Surrogate-model predictions

compound  space group  system  method  remark  result
4H-silicon carbide  -  interstitial C next to In at the C position (C_i–In_C)  ML-predicted HSE06 hybrid DFT  -  binding energy (positive if they attract) (between neutral defects) 1.76 eV
theta-Al2O3  C2/m  Hf on Al's site next to Sn on Al's site  ML-estimated HSE06 hybrid DFT  shallow levels aren't counted  transition level above valence band (-1/-2) 6.05 eV